ML estimates (not calculations)

Formula  Space group  System  Functional  Remark  Result
W on diamond(001)  -  -  ML-r2SCAN meta-GGA  -  γ$_{int}$ 4.42 J m⁻²
a-SiO$_2$/a-HfO$_2$ interface with Sc–V oxide interlayer (cation ratio 50:50)  -  -  ML-r2SCAN meta-GGA  a learned potential made the glass; this method failed a lab check; the HfO2 is largely crystalline  ΔV$_T$ -0.157 V
triclinic zinc cobalt scandium oxide (Zn$_3$CoSc$_8$O$_{16}$)  P$\bar{1}$  -  ML-r2SCAN+U  without LO-TO splitting  highest phonon wavenumber at q = 0 (without LO–TO splitting) 640 1/cm
P63/mmc Er(10-10) on P-3m1 HfSe2(0001)  -  -  ML-r2SCAN+rVV10  this method failed a lab check  separation work 1.73 J m⁻²
P63/mmc K3Sb(10-10) on P-3m1 CaMg2Sb2(0001)  -  -  ML-r2SCAN+rVV10  this method failed a lab check  separation work 0.51 J m⁻²
Al$_{0.9375}$Ga$_{0.0625}$As$_{0.75}$P$_{0.25}$/GaAs grown on InP(001)  -  -  ML-HSE06 with spin–orbit coupling  this method failed a lab check  conduction band offset E$_c$(second layer) − E$_c$(first layer) -0.25 eV
orthorhombic ytterbium aluminum sulfide (YbAl$_2$S$_4$)  Cccm  -  ML-r2SCAN meta-GGA  -  K$_0$ 46.3 GPa
orthorhombic calcium lanthanum oxide (CaLa$_4$O$_7$)  Pmmm  (102) slab, from the bulk band edges  ML-r2SCAN meta-GGA  -  E$_{vac}$ − E$_{VBM}$ 4.70 eV
Al3Zn2GaB4O14  P1  (101) surface, from the bulk band edges  ML-r2SCAN meta-GGA  -  E$_{vac}$ − E$_{VBM}$ 7.68 eV
amorphous B44Ni43Pb13 oxide  -  -  ML-r2SCAN+rVV10  a learned potential made the glass  tensile modulus 58 GPa
Ba2InZrS5  P4mm  -  ML-r2SCAN+rVV10  -  K$_0$ 52 GPa
cubic CuI (110) contacted by B2 TmTl (100)  -  -  ML-r2SCAN+rVV10 with HSE06 band edges  this method failed a lab check; 4f levels left out  Schottky barrier height for electrons 1.10 eV